Estimated by a model fitted to DFT

At the ML-HSE06 level, a Ga–Be defect pair (Ga(i)–Be(i)) in β-Ga2O3 shows a binding energy of the complex (Fermi level at the host's own trapped hole's level, positive = bound) of -1.47 eV.